ML estimates.

ZrGa2 on InAlAs2(001); ML-r2SCAN with HSE06 band edges (remark: this method failed a lab check); n-type Schottky barrier 0.48 eV
MgCu2 deposited on F-terminated diamond(001); ML-r2SCAN with HSE06 band edges (remark: this method failed a lab check); n-type Schottky barrier 0.76 eV
Hf3Rh5 on 6H-SiC(000-1); ML-r2SCAN with HSE06 band edges (remark: this method failed a lab check); n-type Schottky barrier 1.08 eV
BeAu deposited on gallium antimonide (110); ML-r2SCAN with HSE06 band edges (remark: this method failed a lab check); n-type Schottky barrier 0.40 eV
TaNi2 on β-Ga2O3(100); ML-r2SCAN with HSE06 band edges (remark: this method failed a lab check); n-type Schottky barrier 0.35 eV
tantalum disilicide deposited on SiGe(110); ML-r2SCAN with HSE06 band edges (remark: this method failed a lab check); n-type Schottky barrier 0.68 eV
La4Rh3 deposited on AlGaN2(000-1); ML-r2SCAN with HSE06 band edges (remark: this method failed a lab check); n-type Schottky barrier 2.26 eV
Mg3La on Si(110); ML-r2SCAN with HSE06 band edges (remark: this method failed a lab check); n-type Schottky barrier 0.41 eV
ScNi deposited on 4H-SiC(000-1); ML-r2SCAN with HSE06 band edges (remark: this method failed a lab check); n-type Schottky barrier 1.35 eV
Sr5Si3 deposited on CdZnTe2(001); ML-r2SCAN with HSE06 band edges (remark: this method failed a lab check); n-type Schottky barrier 0.20 eV
TiPdGe deposited on AlGaN2(10-10); ML-r2SCAN with HSE06 band edges (remark: this method failed a lab check); n-type Schottky barrier 1.53 eV
Lu5Si3 on Si(001), with segregated Sc; ML-r2SCAN with HSE06 band edges (remark: this method failed a lab check); n-type Schottky barrier 0.18 eV
niobium-germanium deposited on gallium nitride (0001); ML-r2SCAN with HSE06 band edges (remark: this method failed a lab check); n-type Schottky barrier 0.72 eV
V3Ge deposited on 6H-SiC(0001); ML-r2SCAN with HSE06 band edges (remark: this method failed a lab check); n-type Schottky barrier 0.68 eV
NiSi2 on AlGaN2(0001); ML-r2SCAN with HSE06 band edges (remark: this method failed a lab check); n-type Schottky barrier 1.35 eV
vanadium aluminum carbide deposited on silicon(111), with segregated Se; ML-r2SCAN with HSE06 band edges (remark: this method failed a lab check); n-type Schottky barrier 0.34 eV
Hf3Si2 on Ge(110); ML-r2SCAN with HSE06 band edges (remark: this method failed a lab check); n-type Schottky barrier 0.50 eV
gadolinium disilicide deposited on cadmium sulfide (0001); ML-r2SCAN with HSE06 band edges (remark: this method failed a lab check; 4f levels left out); n-type Schottky barrier -0.19 eV
Pd3B deposited on Ga2AsP(110); ML-r2SCAN with HSE06 band edges (remark: this method failed a lab check); n-type Schottky barrier 1.14 eV
TiCr2 on H-terminated diamond(110); ML-r2SCAN with HSE06 band edges (remark: this method failed a lab check); n-type Schottky barrier 4.61 eV
trimolybdenum silicide deposited on β-Ga2O3(001); ML-r2SCAN with HSE06 band edges (remark: this method failed a lab check); n-type Schottky barrier 0.39 eV
AuGa2 deposited on AlGaN2(0001); ML-r2SCAN with HSE06 band edges (remark: this method failed a lab check); n-type Schottky barrier 1.61 eV
MoIr on ZnTe(001); ML-r2SCAN with HSE06 band edges (remark: this method failed a lab check); n-type Schottky barrier 1.52 eV
NbPd3 deposited on silicon(001); ML-r2SCAN with HSE06 band edges (remark: this method failed a lab check); n-type Schottky barrier 0.56 eV
Ta5Sb4 deposited on silicon(001); ML-r2SCAN with HSE06 band edges (remark: this method failed a lab check); n-type Schottky barrier 0.49 eV
indium deposited on 6H-SiC(0001); ML-r2SCAN with HSE06 band edges (remark: this method failed a lab check); n-type Schottky barrier 1.00 eV
Ti2AlC deposited on silicon(110), with segregated Te; ML-r2SCAN with HSE06 band edges (remark: this method failed a lab check); n-type Schottky barrier 0.16 eV
ScNi deposited on zinc sulfide (001); ML-r2SCAN with HSE06 band edges (remark: this method failed a lab check); n-type Schottky barrier 0.84 eV
ScPd3 deposited on β-Ga2O3(001); ML-r2SCAN with HSE06 band edges (remark: this method failed a lab check); n-type Schottky barrier 0.11 eV
YGe on 3C-SiC(110); ML-r2SCAN with HSE06 band edges (remark: this method failed a lab check); n-type Schottky barrier 0.68 eV
BaSi6 deposited on silicon(110), with segregated Hf; ML-r2SCAN with HSE06 band edges (remark: this method failed a lab check); n-type Schottky barrier 0.38 eV
ScNiGa2 on Ge(111); ML-r2SCAN with HSE06 band edges (remark: this method failed a lab check); n-type Schottky barrier 0.38 eV